Formula & Functional & Remark & Energy of formation (E_form) [eV atom⁻¹] \\
\hline
amorphous Si₀.₅₄Al₀.₄₃Ta₀.₀₃O₀.₉N₀.₆ & ML-DFT (r2SCAN) & a learned potential made the glass & -2.17 \\
amorphous As93Al7 oxynitride with 18% N & ML-DFT (r2SCAN) & a learned potential made the glass & -1.61 \\
amorphous Si₀.₅₃La₀.₄₇O₁.₁₅₆N₀.₄₀₆ & ML-DFT (r2SCAN) & a learned potential made the glass & -2.82 \\
amorphous As67Al33 oxide & ML-DFT (r2SCAN) & a learned potential made the glass & -2.28 \\
amorphous 65.9SiO₂–24.2MgO–9.9Sc₂O₃ (mol%) & ML-DFT (r2SCAN) & a learned potential made the glass & -3.05 \\
amorphous As62Al26Sc12 oxide & ML-DFT (r2SCAN) & a learned potential made the glass & -2.40 \\
amorphous Si92V8 oxynitride with 30% N & ML-DFT (r2SCAN) & a learned potential made the glass & -2.24 \\
amorphous 37.2Y₂O₃–30.7SiO₂–23.4SrO–8.8Al₂O₃ (mol%) & ML-DFT (r2SCAN) & a learned potential made the glass & -3.47 \\
amorphous As₂₁Ge₆Se₆₂Te₁₁ & ML-r2SCAN+D3 & a learned potential made the glass & -0.02 \\
amorphous Mg50La37Si13 oxide & ML-DFT (r2SCAN) & a learned potential made the glass & -3.18 \\
amorphous Si73Ta16Ti11 oxide & ML-DFT (r2SCAN) & a learned potential made the glass & -2.94 \\
amorphous Sb25Te47S28 & ML-r2SCAN+D3 & a learned potential made the glass & -0.04 \\